Estimates, from a fitted model

# ML-estimated dielectric constant; ML-estimated Debye temperature θ_D [kelvin]; ML-estimated total thermal conductivity [W/m·K]; ML-estimated enthalpy of formation ΔH_f [eV/atom]; ML-estimated compression modulus [GPa]
Sr₂SnO₃ = 15 296 1.94 -2.57 58
SmO₁₂Cl₃ = 7.2 288 1.62 -0.66 35
BaSi₃PbO₉ = 9 434 2.12 -2.76 110
Sr₂GdNbO₆ = 32 427 2.25 -3.37 140
Cr₂CuW₂O₁₀ = 18 485 4.09 -2.09 180
HfPbCIN = 20 172 2.43 -0.66 50
Mg2CuO4 (I41/amd) = 10 560 8.2 -2.04 140
BeCrSiO₄(OH) = 7.1 743 5.1 -2.56 140
RbTaSe₂O₇ = 20 264 1.53 -1.83 30
Rb₂MgTiO₄ = 9 334 1.75 -2.76 57
AgTa0.67Nb0.33O3 = 380 363 1.91 -2.18 160
LiSrVO₄ = 10 422 2.71 -2.83 66
Ta₀.₈AgP₀.₂O₃ = 100 337 1.35 -2.15 150
Sr₀.₉Ba₀.₁N₂O₆ = 5.5 286 1.93 -1.14 33
Ca₄NdLa₃O₁₀ = 25 420 1.39 -3.52 110
Ba3Al8Sm4O21 = 16 514 2.75 -3.58 130
ZrGa₂O₅ = 15 535 5.4 -2.80 170
Si₀.₇Ge₀.₃Bi₂O₅ = 37 312 1.36 -1.87 80
Sr₃Ta₂CoO₉ = 26 424 2.30 -3.08 160
Ba1.92Nd0.04Ce0.04Mg0.97Cd0.03Ge2O7 = 9 373 1.94 -2.72 80
Cs0.05Rb0.95Br = 4.8 134 1.99 -2.02 14
Ba₄ErB₃O₁₀ = 12 336 1.57 -3.22 77
Y(BO2)3 (C2/c) = 8 707 7.3 -3.08 160
Ti₆Mn₅Co₃Re₂O₂₆ = 25 465 2.14 -2.44 150
TeBr₂ = 10 125 0.97 -0.32 13
Pr₂Ta₂Br₂O₇ = 22 322 1.72 -3.21 100
CdTi0.53Sn0.47O3 = 29 436 3.05 -2.13 160
TlFe₀.₈Zn₀.₂F₃ = 13 259 1.14 -2.25 65
Ca₀.₆Ba₀.₄MnO₃ = 36 497 2.28 -2.56 130
HfSnO₄ = 16 498 12.9 -2.93 210
Ca₄LuAl₃O₁₀ = 12 536 2.25 -3.47 120
Ca0.3Ba0.7MnO3 = 27 439 2.01 -2.58 120